{"formula": "Mg3Zn46Ga3Pt", "sg": "P-3m1, #164", "xc": "ML-DFT (r2SCAN)", "reflectivity (650 nm) [%]": 80}
{"formula": "La10Ge3Te8As14", "sg": "R-3m", "xc": "ML-r2SCAN+rVV10", "reflectivity (650 nm) [%]": 41}
{"formula": "HoV2", "sg": "P6/mmm, #191", "xc": "ML-DFT (r2SCAN)", "reflectivity (650 nm) [%]": 56}
{"formula": "SrMg2Au4Cr", "sg": "R-3m, #166", "xc": "ML-DFT (r2SCAN)", "reflectivity (650 nm) [%]": 65}
{"formula": "MnVSnAu4", "sg": "C2/m, #12", "xc": "ML-DFT (r2SCAN)", "reflectivity (650 nm) [%]": 61}
{"formula": "La3Ni3Bi", "sg": "P63/m", "xc": "ML-r2SCAN+rVV10", "reflectivity (650 nm) [%]": 51}
{"formula": "Ca3HfZr2As6", "sg": "C2/m, #12", "xc": "ML-DFT (r2SCAN)", "reflectivity (650 nm) [%]": 47}
{"formula": "SrInPt2As2", "sg": "P-3m1, #164", "xc": "ML-DFT (r2SCAN)", "reflectivity (650 nm) [%]": 52}